Estimates, from a fitted model

Columns: ML-estimated α_L [×10⁻⁶ K⁻¹]; ML-estimated characteristic Debye temperature [kelvin]
Co₀.₉₁Sn₀.₀₉, 12 408
Br5 Fe1 Ni1, 23 159
Sc2(BaO2)3, 13 360
ZnC, 12 468
Cs2Ni, 38 83.2
La1 Mo6 O12, 7.9 481
O9 Ta3 Tm1, 6.6 436
O16 Si3 V4, 12 515
PbF1.9H0.1, 26 189
Sc6AlGeC4 (P63/mmc), 9 599
In5 O12 Y3, 9 458
Mn0.7Co0.3O, 12 475
Al1 Br2, 29 130
Bi₂Mo₀.₉₅W₀.₀₅O₆, 7.1 295
Ca1 P1, 14 409
AlVO4, 6.9 645
HRe2O6, 6.2 346
As1 Pd6, 13 244
CoTiF6, 23 355
Sr1.94Ba0.06FeCoO5.89 (I4/m), 12 448
Si1 Sn2 V5, 11 400
Ba₀.₃₅Sr₀.₆₅MoO₄, 12 326
Fe₀.₁₃Mn₀.₈₇, 18 421
Sr₀.₁Mn₂.₉O₄, 10 511